A fitted model's guesses for known or invented materials (not first-principles results):

[ML-r2SCAN with HSE06's shift] amorphous Si–P–O–N (32.3 at.% Si, 4.8 at.% P, 35.2 at.% O and 27.7 at.% N) (remark: a learned potential made the glass; this method failed a lab check): estimated Tauc band gap = 5.3 eV